ML estimates for possibly hypothetical materials (not calculations):

ML-r2SCAN+rVV10 run on LiCuSc2Se4 (Pm, no. 6) (remark: without LO-TO splitting) finished: highest zone-center phonon frequency = 346 cm⁻¹
ML-r2SCAN+U run on Sr2ZnTeO6 (I4/mmm, no. 139) (remark: without LO-TO splitting) finished: highest zone-center phonon frequency = 768 cm⁻¹
ML-DFT (r2SCAN) run on LiAlO2 (P-4m2) (remark: without LO-TO splitting) finished: highest zone-center phonon frequency = 760 cm⁻¹
ML-DFT (r2SCAN) run on Nb18CrCdIrO8 (Pmc21, no. 26) (remark: without LO-TO splitting) finished: highest zone-center phonon frequency = 539 cm⁻¹
ML-r2SCANh run on Li3(N2H4)(BH4)3 (P21) (remark: without LO-TO splitting) finished: highest zone-center phonon frequency = 3506 cm⁻¹
ML-r2SCAN+rVV10 run on BaSe (Cmcm) (remark: without LO-TO splitting) finished: highest zone-center phonon frequency = 130 cm⁻¹
ML-r2SCAN+rVV10 run on Cs2NaAs7 (P21/c, no. 14) (remark: without LO-TO splitting) finished: highest zone-center phonon frequency = 271 cm⁻¹
ML-r2SCAN+rVV10 run on B3AsP2 (P3m1, no. 156) (remark: without LO-TO splitting) finished: highest zone-center phonon frequency = 810 cm⁻¹
ML-r2SCAN+rVV10 run on BaHgTe2 (I4/mcm, no. 140) (remark: without LO-TO splitting) finished: highest zone-center phonon frequency = 158 cm⁻¹
ML-DFT (r2SCAN) run on Al2Si3Au12Se (P-3m1, no. 164) (remark: without LO-TO splitting) finished: highest zone-center phonon frequency = 386 cm⁻¹
ML-r2SCANh run on MgZn2MnS4 (I-42m) (remark: without LO-TO splitting) finished: highest zone-center phonon frequency = 354 cm⁻¹
ML-DFT (r2SCAN) run on SrBi2Se4 (R-3m, no. 166) (remark: without LO-TO splitting) finished: highest zone-center phonon frequency = 189 cm⁻¹